Within ML-r2SCAN, Pb9H13ClCo2O6 (Immm) is found to have a non-SOC r2SCAN band gap of 1.6 eV.
Within ML-r2SCAN, CaMgPdZn (R3m) is found to have a stiffness coefficient c44 of 18 GPa.
Cs2PbGe (I41/a) was studied in ML-r2SCAN, where its predicted volume deformation potential of the band gap aV equals 0.0 eV.
Within ML-r2SCAN, V6Ru7C5 (Fm-3m) (remark: probably metallic, and in good metals electrons carry most of the heat) is found to have a minimum lattice thermal conductivity of 1.8 W m⁻¹ K⁻¹.
K8TeS3 (Fmmm) was studied in ML-r²SCAN + SOC, where its conduction-band spin splitting equals 0 meV.
the Ag2CuPS4(110) surface (Pmn21) was studied in ML-r2SCAN, where its predicted surface electronic gap equals 1.4 eV.
Sn3AsTe2 (I4/mmm) was studied in ML-r²SCAN+rVV10, where its predicted band gap including spin-orbit coupling equals 0.0 eV.
RbAg2FeV2O8 (P-3) was studied in ML-r²SCAN+U, where its vibrational Helmholtz free energy at 50 K equals 60 meV per atom.
BrAuIn (Pnma) was studied in ML-r2SCAN, where its lowest bulk plasmon energy equals 9 eV.
ZrRe2B3 (Cmcm) was studied in ML-r2SCAN, where its interband part of Im ε(ω) at a photon energy of 2 eV equals 23.
PbMnPuO6 (P-31c) was studied in ML-r²SCAN+rVV10, where its predicted minimum vertical gap between the valence and conduction bands equals 0.9 eV.
Al3Zn3Ga4Cu2Pd2Pt (Imm2) was studied in ML-r2SCAN, where its CIE L* equals 82.